Surrogate-model predictions

{"formula": "In0.5Ga0.5As, with In and Ga in alternate (001) planes (the real alloy is mostly random)", "case": "one Ta atom in place of a host Ga atom and substitutional Cl on the As site on neighbouring sites", "xc": "ML-predicted HSE06", "pair binding energy at total charge +2 [eV]": 0.54}
{"formula": "Ge", "case": "Mn on interstitial sites, q = +1, diamond-cubic", "xc": "ML-r2SCAN", "hopping barrier for long-range diffusion [eV]": 0.35}
{"formula": "monoclinic ZrO2", "case": "nearest-neighbour pair of the Si-on-Zr substitution and substitutional Fe on the Zr site", "xc": "surrogate HSE06", "reaction energy gain for Fe_Zr(-2) + Si_Zr(-1) → Fe_Zr–Si_Zr(-3) [eV]": 0.06}
{"formula": "wurtzite AlN", "sg": "P63mc", "case": "Na on Al's site next to Sb on Al's site", "xc": "ML-predicted HSE06", "binding energy (positive if they attract) (Fermi level at the conduction band's bottom) [eV]": -0.04}
{"formula": "LaAlO3", "sg": "R-3c", "case": "As migration by the interstitial mechanism, rhombohedral, charge +1", "xc": "ML-r2SCAN", "migration enthalpy [eV]": 1.31}
{"formula": "hafnon, HfSiO4", "case": "titanium on the hafnium site paired with interstitial iron", "xc": "ML-predicted HSE06", "pair binding energy (Ti_Hf(-2) + Fe_i(0) → Ti_Hf–Fe_i(-2)) [eV]": 0.79}
{"formula": "θ-Al2O3", "case": "mobile interstitial Ge in the +2 charge state", "xc": "ML-predicted r2SCAN", "migration enthalpy [eV]": 0.86}
{"formula": "zincite (ZnO)", "case": "substitutional Cl on the O site as a nearest neighbour of the Si-on-Zn substitution", "xc": "surrogate HSE06", "charge-conserving binding energy for Cl_O(+1) + Si_Zn(+2) → Cl_O–Si_Zn(+3) [eV]": -1.72}
{"formula": "AlAs", "sg": "F-43m", "case": "mobile interstitial He with charge 0, zinc-blende", "xc": "ML-estimated HSE06", "energy barrier for diffusion (excluding formation) [eV]": 0.85}
{"formula": "HfO2", "sg": "Pca21", "case": "Cu on Hf's site next to interstitial H", "xc": "ML-HSE06", "charge-neutral pair binding energy [eV]": 5.49}
{"formula": "InGaZnO4", "sg": "P2/m", "case": "Zr on Zn's site next to interstitial Fe, an ordered alloy", "xc": "ML-predicted HSE06", "E_B (neutral) [eV]": 0.17}
{"formula": "cubic GaAs", "case": "Se at a site normally held by As and Sn substituting for Ga side by side", "xc": "ML-HSE06", "pair binding energy for a Fermi level at mid-gap [eV]": -0.48}
{"formula": "tungstenite (WS2)", "sg": "P63/mmc", "case": "single Ge atom replacing W and one Si atom in place of a host W atom side by side", "xc": "ML-HSE06", "remark": "shallow levels aren't counted", "transition level above valence band (0/-1) [eV]": 0.12}
{"formula": "bixbyite In2O3", "case": "complex of S substituting for O and a F_i interstitial", "xc": "estimated HSE06", "defect-pair binding energy for S_O(0) + F_i(-1) → S_O–F_i(-1) [eV]": 0.26}
{"formula": "diamond cubic Si", "sg": "Fd-3m", "case": "nearest-neighbour configuration of Cl occupying one Si site and the Cu interstitial", "xc": "ML-HSE06", "binding energy (positive if they attract) (between neutral defects) [eV]": 1.44}
{"formula": "zinc-blende ZnSe", "case": "S_Se-Zr_Zn complex", "xc": "surrogate HSE06", "binding energy (positive if they attract) (between neutral defects) [eV]": 0.24}
{"formula": "zinc-blende ZnS", "sg": "F-43m", "case": "Te on S's site next to Y on Zn's site", "xc": "ML-estimated HSE06", "energy released by the reaction Te_S(0) + Y_Zn(+1) → Te_S–Y_Zn(+1) [eV]": 0.09}
{"formula": "rock-salt MgO", "case": "C_O substitutional defect with the Mg vacancy as its nearest neighbour", "xc": "ML-estimated HSE06", "remark": "shallow levels aren't counted", "transition level above valence band (+2/+1) [eV]": 2.25}
{"formula": "rutile GeO2", "case": "Lu(Ge) diffusing via V(Ge) carrying total charge -5", "xc": "ML-r2SCAN", "long-range migration barrier [eV]": 2.82}
{"formula": "3C-SiC", "case": "complex of B on the C site and substitutional Ge on the Si sublattice", "xc": "estimated HSE06", "neutral complex dissociation energy [eV]": 0.2}
{"formula": "2H-MoS2", "sg": "P63/mmc", "case": "complex of Ta at a Mo site and interstitial F", "xc": "ML-HSE06", "neutral binding energy [eV]": 0.05}
{"formula": "ZrSiO4", "sg": "I41/amd", "case": "nearest-neighbour pair of the La_Zr substitutional defect and Ag substituting for Zr", "xc": "ML-HSE06", "binding energy at E_F = the valence band's top [eV]": 0.33}
{"formula": "β-Ga2O3", "case": "first-neighbour pair formed by one Ba atom in place of a host Ga atom and a single In atom replacing Ga", "xc": "ML-HSE06", "remark": "shallow levels aren't counted", "ε(0/-1) referenced to the valence band edge [eV]": 1.28}
{"formula": "α-quartz SiO2", "case": "F substituting for O in the first coordination shell of the K_i defect", "xc": "ML-estimated HSE06", "binding energy (positive if they attract) (F_O(-1) + K_i(-1) → F_O–K_i(-2)) [eV]": 0}
{"formula": "YF3", "sg": "Pnma", "case": "interstitial Au atoms in charge state +1, orthorhombic", "xc": "ML-r2SCAN", "migration barrier [eV]": 1.14}
{"formula": "hexagonal La2O3", "case": "substitutional Ca on the La site next to interstitial N", "xc": "ML-estimated HSE06", "binding energy (positive if they attract) (Fermi level at the conduction band's bottom) [eV]": 0.03}
{"formula": "zinc-blende SiGe", "sg": "F-43m", "case": "vacancy of Ge next to interstitial Na, an ordered alloy", "xc": "estimated HSE06", "pair binding energy (v_Ge(0) + Na_i(+1) → v_Ge–Na_i(+1)) [eV]": 0.62}
{"formula": "Hf0.5Zr0.5O2 in hafnia's polar orthorhombic form, with Hf and Zr in alternate (001) planes", "case": "Cr_int(+6)", "xc": "ML-estimated HSE06", "migration energy [eV]": 2.46}
{"formula": "hexagonal BN", "case": "nearest-neighbor pair of a H interstitial and interstitial Be", "xc": "ML-estimated HSE06", "binding energy evaluated at the conduction band's bottom [eV]": 0.63}
{"formula": "CaF2", "sg": "Fm-3m", "case": "vacancy left by a missing F atom directly beside a single Y atom replacing Ca", "xc": "surrogate HSE06", "fixed-charge binding energy for Y_Ca(+1) + v_F(0) → Y_Ca–v_F(+1) [eV]": 0.3}
{"formula": "BeO", "sg": "P63mc", "case": "titanium migration by the interstitial mechanism, wurtzite, charge +3", "xc": "ML-predicted r2SCAN", "diffusion barrier [eV]": 1.93}